{"formula": "Ba3BeGaSb3Te", "sg": "Ama2", "xc": "ML-DFT (r2SCAN)", "r2SCAN electronic dielectric constant": 9.7}
{"formula": "calcium aluminum tungsten selenide CaAl₂WSe₆", "sg": "C2/c, monoclinic", "xc": "ML-hybrid DFT (HSE06)", "optical dielectric constant": 7.12}
{"formula": "nickel chromium oxide NiCr₂O₄", "sg": "Pnma, orthorhombic", "xc": "ML-hybrid DFT (HSE06)", "optical dielectric constant": 5.09}
{"formula": "cadmium palladium selenide CdPdSe₃", "sg": "R3̄, rhombohedral", "xc": "ML-hybrid DFT (HSE06)", "optical dielectric constant": 17.4}